| crystal | symmetry | method | result |
|---|---|---|---|
| La4Ni3Sn5Bi4 | P-421m | ML-r²SCAN | energetic preference for ferromagnetism over the lowest-lying alternative ordering 0 meV per magnetic atom |
| TaNiPtAl | F-43m, cubic | ML-r²SCAN | ε2^inter(0.5 eV) 27.9 |
| Ba2Au2Mg2S5 | Pna2_1, orthorhombic | ML-r²SCAN | width of the largest phonon bandgap 22 cm^-1 |
| GaSnSe3 | P-31m, trigonal | ML-r2SCAN+rVV10 | minimum plasma frequency 1.45 eV |
| MnRuZnMg | I-42m | ML-r²SCAN | ρλ along the most favorable axis 20.0 ×10⁻¹⁶ Ω m² |
| Sr3V2Ge4Te4Au2 | C2/m, monoclinic | ML-r2SCAN+rVV10 | position of the reflectivity dip 558 nm |
| InSb(110) (F-43m)/Rb2PtS2(001) (Immm) interface | - | ML-r2SCAN+rVV10 with HSE06 band edges | conduction band offset Ec(InSb) − Ec(Rb2PtS2) -2.34 eV |
| NiTiTe4 | P21/m | ML-r2SCAN+rVV10 | reflectance at a wavelength of 633 nm 46.2 % |